Neural-network predictions for known or invented materials.

Within an ML model of a dielectric-dependent hybrid + SOC, the interface of Ca<sub>0.5</sub>Pb<sub>0.5</sub>HfO<sub>3</sub> with SrHfO<sub>3</sub>, (001) orientation, at the in-plane lattice constant of BaHf<sub>0.25</sub>Sn<sub>0.75</sub>O<sub>3</sub> (remark: this method failed a lab check) is found to have a valence band offset E<sub>v</sub>(Ca<sub>0.5</sub>Pb<sub>0.5</sub>HfO<sub>3</sub>) − E<sub>v</sub>(SrHfO<sub>3</sub>) of 1.4 eV.
orthorhombic ZnCu<sub>5</sub>Ni<sub>5</sub>Pt<sub>12</sub>Au (Cmmm) was studied in ML-r²SCAN, where its plasma frequency equals 5.0 eV.
Within ML-r²SCAN+rVV10, a-Si<sub>29.6</sub>Mg<sub>3.8</sub>B<sub>1.4</sub>O<sub>65.2</sub> (remark: a learned potential made the glass) is found to have a formation energy relative to the pure elements of -2.9 eV/atom.
the interface of InAlAs (In fraction 0.9375) with In<sub>0.4375</sub>Al<sub>0.5625</sub>As<sub>0.25</sub>Sb<sub>0.75</sub>, (001) orientation, at the in-plane lattice constant of InAs<sub>0.9375</sub>Sb<sub>0.0625</sub> was studied in ML-HSE06 + SOC (remark: this method failed a lab check), where its valence band offset E<sub>v</sub>(In<sub>0.9375</sub>Al<sub>0.0625</sub>As) − E<sub>v</sub>(In<sub>0.4375</sub>Al<sub>0.5625</sub>As<sub>0.25</sub>Sb<sub>0.75</sub>) equals -0.3 eV.